Within ML-r²SCAN+rVV10 with HSE06 band edges, the In (101)/CaCO3 (10−14) interface is found to have an n-SBH of 3.27 eV. the VIr/AlGaSb2 (001) contact was studied in ML-r2SCAN, where its interface energy E_int equals 0.89 J m-2. C10H18O7(001) surface (space group P21, monoclinic) was studied in ML-r2SCAN, where its ionization potential equals 5.85 eV. NbMgGdBaO6(001) surface (space group P2/m, monoclinic) was studied in ML-r2SCAN, where its specific surface energy equals 1.15 J m-2. PbZrO3/KSbO3 on Ba0.5Sr0.5TiO3(001) was studied in an ML model of a dielectric-dependent hybrid + SOC (remark: this method failed a lab check), where its conduction-band edge of the second layer above that of the first layer equals -3.01 eV. Within an ML model of a dielectric-dependent hybrid + SOC, β-Al1.5Ga0.5O3/β-Ga2O3 on β-Al1.25In0.25Ga0.5O3(−201) (remark: this method failed a lab check) is found to have a conduction-band edge of the second layer above that of the first layer of -1.25 eV. Within an ML model of a dielectric-dependent hybrid + SOC, La0.5Bi0.5InO3/Ba0.5Pb0.5Hf0.75Ti0.25O3, strained to BaHf0.75Ge0.25O3 (001) (remark: this method failed a lab check) is found to have a valence-band edge of the first layer above that of the second layer of 0.20 eV. InF3 (01-12) with a Ti2AlN (0001) overlayer, fit 2 was studied in ML-r²SCAN+rVV10 with HSE06 band edges (remark: this method failed a lab check), where its n-SBH equals 0.05 eV.